Learned estimates of DFT results for known or invented materials (not simulated directly).

With ML-HSE06 with spin–orbit coupling, we obtain for the In₀.₂₅Al₀.₆₈₇₅Ga₀.₀₆₂₅N–AlₓGa₁₋ₓN (x = 0.9375) heterointerface grown on AlN(0001) (remark: this method failed a lab check) a barrier height for electrons going from In₀.₂₅Al₀.₆₈₇₅Ga₀.₀₆₂₅N to Al₀.₉₃₇₅Ga₀.₀₆₂₅N of 1.40 eV. With ML-HSE06 with spin–orbit coupling, we obtain for AlAs0.25Sb0.75/Al0.5Ga0.5As0.3125Sb0.6875 on GaSb(110) (remark: this method failed a lab check) a barrier height for electrons going from AlAs₀.₂₅Sb₀.₇₅ to Al₀.₅Ga₀.₅As₀.₃₁₂₅Sb₀.₆₈₇₅ of -0.31 eV.